Surrogate-model predictions

formula & theory & remark & work per unit area to separate the interface into two free surfaces [J/m²] \\
\hline
cubic GeTe(111) grown on trigonal SrMg₂Bi₂(0001) & ML-r2SCAN+rVV10 & - & 0.54 \\
P63mc ZnO(10-10) on P63/mmc MnTe(10-12) & ML-r2SCAN+rVV10 & - & 1.01 \\
hexagonal Hf₅Si₃(0001) grown on hexagonal ZrTe(112̄0) & ML-r2SCAN+rVV10 & - & 2.82 \\
tetragonal Pt₂Si(101) grown on trigonal CaZn₂As₂(101̄1) & ML-r2SCAN+rVV10 & this method failed a lab check: work of separation & 1.42 \\
orthorhombic CrB(010) grown on cubic SrTiO₃(110) & ML-r2SCAN+rVV10 & this method failed a lab check: work of separation & 1.87 \\
cubic NdPt₂(100) grown on tetragonal Zr₃Te(100) & ML-r2SCAN+rVV10 & - & 3.48 \\
cubic CsCl(100) grown on tetragonal Cu₂CdSnS₄(001) & ML-r2SCAN+rVV10 & - & 0.38 \\
orthorhombic CaAg(010) grown on cubic TmTl(111) & ML-r2SCAN+rVV10 & - & 1.55 \\
hexagonal LaGa₂(101̄1) grown on rhombohedral Al₄C₃(0001) & ML-r2SCAN+rVV10 & this method failed a lab check: work of separation & 1.17 \\
cubic MgCu₂(111) grown on orthorhombic NiGe(011) & ML-r2SCAN+rVV10 & - & 2.57 \\
Pnma NiSi(011) on Im-3m V(110) & ML-r2SCAN+rVV10 & - & 4.3 \\
orthorhombic ScAlN₂(100) [wurtzite (11-20)] grown on cubic BeS(110) & ML-r2SCAN+rVV10 & - & 0.75 \\